# Neural-network predictions for known or invented materials (not calculations)

Within ML-r2SCAN meta-GGA, Zn2SiTe4 (I-42m) is found to have a static k value of 10.4.

Within ML-r2SCAN meta-GGA, La₂YAlS₆ (P2₁/c, monoclinic) is found to have a static k value of 20.7.

Rb₃Pu₂Al₄P₆N₁₇ (Pca2₁, orthorhombic) was studied in ML-r2SCANh, where its static k value equals 11.2.

Within ML-r2SCAN meta-GGA, KBa₃GaO₆ (P6₃/mmc, hexagonal) is found to have a static k value of 15.1.